Estimated by a model fitted to DFT

Ga(010) on Ni2Si(101) (Co2Si structure) | estimated r2SCAN+rVV10 (remark: this method has passed no lab check, and failed one on pairs that react) | interfacial cleavage energy 2.66 J m-2
CsCl-type ThTe(110) deposited on pyrite-type PdSb₂(110) | estimated r2SCAN+rVV10 | work of separation (WoS) 1.98 J m-2